Estimates, from a fitted model

For each compound: ML-estimated band-gap energy [electron-volts]; ML-estimated electronic dielectric constant; ML-estimated Debye temperature [kelvins]; ML-estimated melting point [K]; ML-estimated polycrystalline bulk modulus [GPa]
Cu₂O₇PtTe is 1.83, 5.3, 367, 1280, 120
Al₂SiSe is 1.80, 9, 382, 1376, 67
SiP₂.₇B₀.₃ (R3̄m) is 1.77, 10, 475, 1206, 67
Li₀.₉₇NbZn₀.₀₃O₃ is 3.86, 4.9, 527, 1507, 120
Mn₀.₈Ni₀.₂Sb₂O₄ is 2.45, 4.4, 258, 1094, 50
FeEuGeSe₄ is 1.59, 7.8, 204, 1162, 37
LiMg₀.₈Zn₀.₂VO₄ is 3.28, 3.5, 572, 1366, 90
CdTe₀.₈S₀.₂ is 1.46, 6.9, 163, 1321, 46
Mo₂Ag₂BaSnS₈ is 1.15, 8, 241, 1219, 48
Sr₃SiRu₂O₉ is 0.68, 6.1, 433, 1738, 160
In₃Cr₂V₃Ba₁₂N₁₈ is 1.25, 6.6, 286, 1589, 80
K₂SI₆ is 1.56, 5.9, 118, 696, 14
Ca₄Se₃S is 3.99, 4.8, 339, 2366, 54
Cu2Zn0.24Cd0.76SnS4 is 1.38, 7.4, 278, 1208, 67
BaLa0.99Ce0.01Bi2S6 is 1.12, 10, 229, 1374, 48
Se₀.₉₇Te₀.₀₃ is 1.77, 9, 153, 501, 15